# Machine-learning estimates for known or invented materials (not calculations)

compound  symmetry  case  method  remark  result
Nb11N7  #14  (100) slab  ML-PBEsol  -  surface energy γ 2.55 J m⁻²
GdMgSn2F12  #165  -  ML-r2SCAN  -  electron effective mass m* 1.05 m_0
Hg0.0625Cd0.375Mg0.5625S/Cd0.4375Mg0.5625S on In0.0625Ga0.9375As(001)  -  -  ML-HSE06+SOC  this method failed a lab check  Ec(Cd0.4375Mg0.5625S) - Ec(Hg0.0625Cd0.375Mg0.5625S) 0.13 eV
rubidium diselenite  #1  (02-1) slab  ML-r2SCAN  -  ΔE_H* (r2SCAN) 0.64 eV